All results below come from a machine-learned surrogate that estimates what the named method would give; none is a calculation or measurement. Some random noise has been added.

Result for the 1NN complex of Re on the Si sublattice with Fe at a site normally held by Ge in SiGe, estimated HSE06 level, binding energy (drop in energy from two distant neutral defects to one neutral pair): 1.33 eV.
In the estimated r2SCAN+rVV10 description of MnP-type PtSi(011) coated with Tl(0001), with N at an areal density of 13.7 nm^-2 at the boundary (remark: this method has passed no lab check, and failed one on pairs that react), the work of separation (relaxed, with the impurity staying on whichever surface gives the lower energy) is 0.5 J/m2.
Note that the estimated HSE06 interstitial-to-cluster binding energy for the Zr interstitial trapped by the vacancy-dopant cluster In3V in silicon (remark: all defects neutral) is 1.59 eV.
Within estimated HSE06, the stepwise interstitial binding energy for the complex formed when an interstitial H atom joins the dopant-decorated vacancy As3V in germanium (remark: all defects neutral) comes to 2.1 eV.
The predicted dopant segregation energy for the Ta interstitial at the junction of Ru and Ge(001) (remark: an idealized interface), using estimated r2SCAN, is about -2.4 eV.
